Approximate values from a learned model for materials that may not exist (not first-principles results):

compound & symmetry & theory & predicted V(dE_g/dV) [eV] \\
\hline
trigonal Sb$_2$Sr$_2$Te$_5$ & P$\bar{3}$m1 & ML-r2SCAN+rVV10 & 2.68 \\
monoclinic C$_6$Li$_8$Zn$_2$F$_6$N$_4$ & C2/c & ML-r2SCAN+rVV10 & 1.61 \\